Machine-learning estimates, not calculations

- film of Ti2C(110) [Fd-3m] on Na(110) [Im-3m]: ML-estimated r2SCAN+rVV10 work of separation 1.36 J/m²